LaSBr (space group P4/nmm) / ML-GW (G₀W₀@r²SCAN) / estimated direct band gap 4.44 eV
rhombohedral B2AsN (space group R-3) / ML-r²SCAN / estimated direct band gap 1.74 eV
trigonal Ca6ZrZnPN5 (space group P3m1) / ML-r²SCAN / estimated direct band gap 1.21 eV
SrCa2ZnO4 (space group P2/m) / ML-r²SCAN+rVV10 / estimated direct band gap 3.23 eV
hexagonal BiSF (space group P63mc) / ML-r²SCAN+rVV10 / estimated direct band gap 2.20 eV
orthorhombic GdSc4InS9 (space group Pbcm) / ML-HSE / estimated direct band gap 2.34 eV
C5H7Br2ClN2O (space group P21/c) / ML-r²SCAN+rVV10 / estimated direct band gap 2.98 eV
CsSrPuBr6 (space group P-31c) / ML-HSE / estimated direct band gap 3.68 eV
tetragonal BeGa2SiN4 (space group I-4) / ML-r²SCAN+rVV10 / estimated direct band gap 3.87 eV
monoclinic Cs6HF5 (space group C2/m) / ML-r²SCAN+rVV10 / estimated direct band gap 3.98 eV
monoclinic Ba(IO3)2 (space group C2/c) / ML-r²SCAN / estimated direct band gap 4.19 eV
Pb2TeI2 (space group P-3m1) / ML-r²SCAN+rVV10 / estimated direct band gap 1.81 eV
GeAsS (space group Cmcm) / ML-r²SCAN+rVV10 / estimated direct band gap 0.82 eV
tetragonal BeZn2SnP2Te2 (space group P-4m2) / ML-HSE / estimated direct band gap 1.16 eV
CaYNbO5 (space group Pbca) / ML-r²SCAN / estimated direct band gap 3.87 eV
monoclinic Y7Lu7Sb2Te21S3 (space group P21/c) / ML-r²SCAN+rVV10 / estimated direct band gap 1.18 eV
triclinic N30H44P2PdS2 (space group P-1) / ML-r²SCAN+rVV10 / estimated direct band gap 2.72 eV
triclinic CaZnW2O8 (space group P-1) / ML-HSE / estimated direct band gap 4.89 eV
orthorhombic NaTiO(BO3) (space group Pnma) / ML-r²SCAN / estimated direct band gap 3.15 eV
C10H11InIN3 (space group P-1) / ML-r²SCAN+rVV10 / estimated direct band gap 2.43 eV
NaSmGeO4 (space group Pnma) / ML-HSE (remark: 4f levels left out) / estimated direct band gap 5.49 eV
NaAuO2 (space group Fdd2) / ML-HSE / estimated direct band gap 3.39 eV
triclinic NbNCl10 (space group P-1) / ML-r²SCAN+rVV10 / estimated direct band gap 2.14 eV
Cu3VTe2Se2 (space group P-1) / ML-HSE / estimated direct band gap 1.37 eV